Estimated by a model fitted to DFT

baddeleyite-type HfO₂, Y(Hf)-Hf(O) by ML-HSE => binding energy (n-type limit, EF = Ec, > 0 is attractive) -0.11 eV
zinc-blende ZnSe, migration of the iron interstitial, +1 charge state by ML-estimated HSE => migration barrier 0.38 eV
zinc-blende GaP in F4̄3m, Zn(Ga)-Zn(Ga) by ML-predicted HSE (remark: shallow levels aren't counted) => ε(-1/-2) − Ev 0.33 eV
InGaZnO₄ in P2/m, Ca(Zn)-Be(In), an ordered alloy by ML-estimated HSE (remark: shallow levels aren't counted) => ε(0/-1) − Ev 0.93 eV
wurtzite ZnO in P63mc, Ga on Zn's site next to interstitial C by ML-estimated HSE => binding energy (Ga(Zn)• + Cᵢ× ⇌ (Ga(Zn)-Cᵢ)•, > 0 is attractive) 0.06 eV
YOF in R-3m, Fe migration by the interstitial mechanism, rhombohedral, charge +3 by ML-r²SCAN => migration barrier 2.24 eV
zinc-blende InP in F4̄3m, Hᵢ-As(In) by ML-HSE => binding energy (As(In)× + Hᵢ• ⇌ (As(In)-Hᵢ)•, > 0 is attractive) 1.25 eV
baddeleyite (ZrO₂), Nᵢ-Ta(Zr) by ML-predicted HSE => binding energy (Fermi level at the host's own trapped hole's level, > 0 is attractive) -0.14 eV